Predictions of a model fitted to DFT for possibly hypothetical materials (not simulated directly):

Calculations on Hf2Ru2Ir2InAl in P-4m2 with ML-r2SCAN yield an AU of 0.0249.

Calculations on CaAg4Ga2 in P42/mnm with ML-r2SCAN yield an AU of 1.03.

With ML-r2SCAN, we obtain for CuEuH3 in Pm-3m an AU of 0.093.

With ML-r2SCAN, we obtain for Ga4CdP4Se in R3m an AU of 0.51.

With ML-r2SCAN, we obtain for Co7FeZr2Ca2B8 in P-6m2 an AU of 0.63.

Calculations on Y4HfSbN3 in I-43m with ML-r2SCAN yield an AU of 0.114.

Calculations on Mo3KCs2F12 in R-3m with ML-r2SCAN+U yield an AU of 2.03.

With ML-r2SCAN+rVV10, we obtain for C6H10N8O12Sr in C2/c an AU of 3.4.

Calculations on CuZnCo4C2 in P-6m2 with ML-r2SCAN yield an AU of 0.202.

Calculations on Sn4CuIr3Ba2 in P-4m2 with ML-r2SCAN yield an AU of 1.43.

With ML-r2SCAN+rVV10, we obtain for SnCoS3 in R-3 an AU of 2.45.

Calculations on WLi4O5 in P-1 with ML-r2SCAN yield an AU of 0.86.

With ML-r2SCAN+rVV10, we obtain for SnNiV2Se4S2 in P4/mmm an AU of 1.26.

Calculations on Al2CoTi3C in Fd-3m with ML-r2SCAN yield an AU of 0.0208.

Calculations on ZnRh2Si3 in Pmc21 with ML-r2SCAN yield an AU of 0.50.

With ML-r2SCAN, we obtain for IrNa3Cl6 in P21/c an AU of 0.43.

Calculations on La4CaP5 in C2/m with ML-r2SCAN+rVV10 yield an AU of 0.82.

With ML-r2SCAN, we obtain for AlBa2AtO6 in Fm-3m an AU of 0.230.

With ML-r2SCAN+rVV10, we obtain for C6H15BaO13P3 in P-1 an AU of 3.0.

Calculations on Ni9ZnZr2Y4 in P2/c with ML-r2SCAN yield an AU of 0.48.

Calculations on Al4Ga3AuCa2 in P-4m2 with ML-r2SCAN yield an AU of 0.204.

Calculations on Cr3Ta2Si in R-3m with ML-r2SCAN yield an AU of 0.052.

With ML-r2SCAN, we obtain for SnRh2SrSb in P4/nmm an AU of 0.255.

Calculations on Sc4Te5 in I4/m with ML-r2SCAN yield an AU of 0.60.

With ML-r2SCAN, we obtain for La2Pd2Ge in Imm2 an AU of 0.44.

With ML-r2SCAN, we obtain for CaBe2Ge2-type Ir2LaSi2 an AU of 0.078.

With ML-r2SCAN, we obtain for Sc3Au2Zn in P4/mmm an AU of 0.70.

Calculations on Al2Y3Si4 in C2/m with ML-r2SCAN yield an AU of 0.77.

With ML-r2SCAN+rVV10, we obtain for NbSnTe6 in C2/m an AU of 2.76.

Calculations on AlMg16La2 in R3m with ML-r2SCAN yield an AU of 0.047.

With ML-r2SCAN, we obtain for PbCa3S4 in I-43m an AU of 0.31.

With ML-r2SCAN, we obtain for ThFe2GeC in Pmmm an AU of 0.46.